Machine-learning estimates, not calculations

Formula  Symmetry  System  Method  Result
HfZrO4  Pc  Lu on Zr's site next to interstitial H, an ordered alloy  estimated HSE06  binding energy (positive if they attract) (between neutral defects) 4.91 eV
diamond cubic silicon  -  substitutional Pd impurity neighboring a substitutional Pd impurity  ML-estimated HSE06  binding energy (positive if they attract) (Pd_Si(+1) + Pd_Si(+1) → Pd_Si–Pd_Si(+2)) 0.89 eV
monoclinic hafnium oxide  -  Zr on the Hf site neighboring an O-on-Hf antisite defect  ML-HSE06  binding energy (positive if they attract) (between neutral defects) 0.13 eV
4H-silicon carbide  -  Li interstitial neighboring Cl on the C site  ML-predicted HSE06  binding energy (positive if they attract) (Cl_C(-1) + Li_i(+1) → Cl_C–Li_i(0)) 1.47 eV
rhombohedral lanthanum aluminate  -  O vacancy defect neighboring Ba on the La site  ML-predicted HSE06  binding energy (positive if they attract) (Ba_La(-1) + v_O(+2) → Ba_La–v_O(+1)) 0.43 eV
carbon  Fd3̄m, #227  Cl interstitial neighboring a substitutional B impurity  ML-estimated HSE06  binding energy (positive if they attract) (Fermi level at the conduction band's bottom) -0.16 eV
zinc-blende SiGe  F-43m  C on Si's site next to interstitial Li, an ordered alloy  ML-predicted HSE06  binding energy (positive if they attract) (between neutral defects) -0.06 eV
bixbyite In2O3  Ia-3  Si on In's site next to interstitial Fe  ML-estimated HSE06  binding energy (positive if they attract) (between neutral defects) 0.54 eV
CuAu-type InGaAs₂  -  As self-interstitial neighboring Cu on the Ga site, long-range-ordered alloy  ML-HSE06  binding energy (positive if they attract) (Cu_Ga(-1) + As_i(+1) → Cu_Ga–As_i(0)) 1.49 eV
rutile titanium dioxide  P4₂/mnm, #136  W on the Ti site neighboring P on the Ti site  ML-HSE06  binding energy (positive if they attract) (P_Ti(-1) + W_Ti(-1) → P_Ti–W_Ti(-2)) 0.04 eV
beta-gallium oxide  C2/m, #12  Sr on the Ga site neighboring In on the Ga site  ML-estimated HSE06  binding energy (positive if they attract) (Fermi level at the host's own trapped hole's level) 0.02 eV
α-Al2O3  R-3c  Ga on O's site next to Sn on Al's site  estimated HSE06  binding energy (positive if they attract) (Ga_O(-2) + Sn_Al(-1) → Ga_O–Sn_Al(-3)) 0.49 eV
hexagonal La2O3  P-3m1  P on O's site next to Sr on La's site  ML-HSE06  binding energy (positive if they attract) (P_O(+7) + Sr_La(-1) → P_O–Sr_La(+6)) 1.42 eV
2H-tungsten disulfide  -  S vacancy defect neighboring Fe on the W site  estimated HSE06  binding energy (positive if they attract) (between neutral defects) 0.31 eV
diamond-cubic Ge  Fd-3m  Al on Ge's site next to O on Ge's site  ML-predicted HSE06  binding energy (positive if they attract) (between neutral defects) 1.75 eV
ceria (CeO2)  Fm-3m  P on O's site next to interstitial Cr  estimated HSE06  binding energy (positive if they attract) (P_O(+1) + Cr_i(+2) → P_O–Cr_i(+3)) 1.1 eV
2H-MoS2  P63/mmc  Lu on Mo's site next to Sc on Mo's site  surrogate HSE06  binding energy (positive if they attract) (Fermi level at the conduction band's bottom) -0.81 eV
zinc-blende aluminum arsenide  F4̄3m, #216  Li on the Al site neighboring B on the Al site  surrogate HSE06  binding energy (positive if they attract) (B_Al(0) + Li_Al(-2) → B_Al–Li_Al(-2)) 0.06 eV
wurtzite zinc oxide  -  Se on the O site neighboring La on the Zn site  ML-HSE06  binding energy (positive if they attract) (between neutral defects) -0.07 eV
wurtzite gallium nitride  P6₃mc, #186  Ga-on-N antisite defect neighboring Cd on the Ga site  surrogate HSE06  binding energy (positive if they attract) (Cd_Ga(-1) + Ga_N(-1) → Cd_Ga–Ga_N(-2)) -0.24 eV
HfSiO4  I41/amd  Ga on O's site next to interstitial Cl  surrogate HSE06  binding energy (positive if they attract) (between neutral defects) 2.27 eV
zinc-blende gallium phosphide  F4̄3m, #216  Cl on the P site neighboring Ag on the Ga site  ML-estimated HSE06  binding energy (positive if they attract) (Ag_Ga(-2) + Cl_P(+1) → Ag_Ga–Cl_P(-1)) 1.46 eV
wurtzite aluminum nitride  P6₃mc, #186  Y on the Al site neighboring O on the N site  ML-predicted HSE06  binding energy (positive if they attract) (O_N(+1) + Y_Al(0) → O_N–Y_Al(+1)) 0.54 eV
rutile tin dioxide  P4₂/mnm, #136  Cu interstitial neighboring Al on the Sn site  surrogate HSE06  binding energy (positive if they attract) (Al_Sn(0) + Cu_i(+2) → Al_Sn–Cu_i(+2)) 1.42 eV
IGZO  P2/m, #10  Re on the Zn site neighboring Ge on the Zn site, long-range-ordered alloy  ML-estimated HSE06  binding energy (positive if they attract) (Ge_Zn(+2) + Re_Zn(+1) + e⁻ → Ge_Zn–Re_Zn(+2)) -0.39 eV
cubic yttrium oxide  Ia3̄, #206  N on the O site neighboring Cl on the O site  ML-estimated HSE06  binding energy (positive if they attract) (Cl_O(-1) + N_O(-1) → Cl_O–N_O(-2)) -0.08 eV
alpha-quartz SiO2  P3221  interstitial Si next to interstitial vanadium (V, which isn't a vacancy)  ML-predicted HSE06  binding energy (positive if they attract) (Si_i(-1) + vanadium_i(0) → Si_i–vanadium_i(-1)) 2.09 eV
zinc-blende InP  F-43m  Ca on In's site next to Sn on In's site  estimated HSE06  binding energy (positive if they attract) (Fermi level at the conduction band's bottom) 0.3 eV
romarchite (tin monoxide)  -  Fe interstitial neighboring Ga on the Sn site  ML-estimated HSE06  binding energy (positive if they attract) (Ga_Sn(-1) + Fe_i(+2) → Ga_Sn–Fe_i(+1)) 0.96 eV
zinc-blende cadmium telluride  -  Sb on the Cd site neighboring As on the Te site  estimated HSE06  binding energy (positive if they attract) (Fermi level at the conduction band's bottom) 0.65 eV
MgO  Fm-3m  Cu on Mg's site next to Na on Mg's site  surrogate HSE06  binding energy (positive if they attract) (Cu_Mg(+1) + Na_Mg(-1) → Cu_Mg–Na_Mg(0)) 0.59 eV
β-Si3N4  P63/m  K on Si's site next to Ti on Si's site  ML-HSE06  binding energy (positive if they attract) (K_Si(-3) + Ti_Si(0) → K_Si–Ti_Si(-3)) 0.49 eV